# Neural-network predictions

[ML-DFT-r2SCAN] Sc2ZnS4 in Pnma: first-order pressure coefficient of the electronic gap = -19 meV/GPa
[ML-r2SCAN+rVV10] Ga2AlAsO3 in Cm: first-order pressure coefficient of the electronic gap = 47 meV/GPa
[ML-DFT-r2SCAN] hexagonal Ge₂HfPt₂Zr in P6₃mc: first-order pressure coefficient of the electronic gap = 3 meV/GPa
[ML-r2SCAN+rVV10] rhombohedral AlLa₃MnSe₇ in R3̄: first-order pressure coefficient of the electronic gap = -19 meV/GPa
[ML-r2SCAN+rVV10] monoclinic CaHf₂S₆Zn in C2: first-order pressure coefficient of the electronic gap = -65 meV/GPa
[ML-r2SCAN+rVV10] hexagonal As₄Sn₂Sr₃ in P6₃/mmc: first-order pressure coefficient of the electronic gap = 13 meV/GPa
[ML-DFT-r2SCAN] tetragonal Ca₃Cu₂I₂O₄ in I4/mmm: first-order pressure coefficient of the electronic gap = 21 meV/GPa
[ML-DFT-r2SCAN] monoclinic AgIrO₆Zn₂ in P2₁/c: first-order pressure coefficient of the electronic gap = -3 meV/GPa
[ML-DFT-r2SCAN] trigonal NiO₃Zn₂ in P3̄m1: first-order pressure coefficient of the electronic gap = 25 meV/GPa
[ML-DFT-r2SCAN] Cs2B12Cl12 in R-3: first-order pressure coefficient of the electronic gap = 53 meV/GPa
[ML-r2SCAN+U] PtGe(SO4)2 in C2/m: first-order pressure coefficient of the electronic gap = 7 meV/GPa
[ML-r2SCAN+rVV10] triclinic AlFrNdS₄ in P1̄ (remark: 4f levels left out): first-order pressure coefficient of the electronic gap = -75 meV/GPa